Estimates from a network trained on simulations for known or invented materials (not calculations):

| formula | symmetry | functional | static ε_r |
|---|---|---|---|
| TiKON | #24 | ML-r²SCAN | 12.3 |
| Pd₂ZnAl₄O₁₁ | #19 | ML-r2SCAN+U and HSE06 | 10.2 |
| Np12Se5S15 | P21 | ML-r2SCAN and r2SCAN+rVV10 | 21.3 |
| CrMnEr₃S₇ | #173 | ML-r2SCAN and PBEsol+U | 20.1 |
| TlCrS₂O₈ | #147 | ML-r2SCAN+U and HSE06 | 9.0 |
| ThBe₄N₄ | #125 | ML-r²SCAN | 22.1 |
| Si₆Ge₄Te₁₅S₅ | #5 | ML-r2SCAN and r2SCAN+rVV10 | 9.2 |
| ZnAl₂Ti₂Sc₂SrO₁₂ | #14 | ML-r²SCAN | 21.4 |
| W₃HfRb₂O₁₂ | #166 | ML-r2SCANh | 44.8 |
| MoNaS₅ | #29 | ML-r2SCANh | 7.8 |
| InSbS₄ | #74 | ML-r2SCAN and r2SCAN+rVV10 | 13.1 |
| HgSn₃BeBaAs₆ | #1 | ML-r2SCAN and r2SCAN+rVV10 | 20.3 |
| ScYPr₃La₃Te₁₂ | #9 | ML-r²SCAN | 23.0 |
| K₂Ga₄Ge₄WO₁₈ | #160 | ML-r²SCAN | 8.3 |
| Ta₂Mg₄O₉ | #165 | ML-r2SCAN+U, with HSE06's ε∞ | 12.0 |
| Hf₆Rb₅Cs₁₀F₃₉ | #10 | ML-r²SCAN | 7.4 |
| Cr₂Cs₂O₇ | #15 | ML-r²SCAN | 6.03 |
| Mg2NiCdS4 | I-42m | ML-r²SCAN | 8.0 |
| rhodium trifluoride (RhF₃) | #186 | ML-r²SCAN | 5.48 |
| V₆PaH₈ClO₁₄ | #2 | ML-r2SCAN+U+rVV10 and HSE06 | 10.6 |
| ZnMgS₂ | #31 | ML-r²SCAN | 7.5 |
| barium yttrium oxide (BaY₂O₄) | #166 | ML-r2SCAN and r2SCAN+rVV10 | 18.8 |
| Lu2Ti2O7 | P21 | ML-r²SCAN | 32.5 |
| Cd₂HgSeS₂ | #36 | ML-r2SCAN and r2SCAN+rVV10 | 12.1 |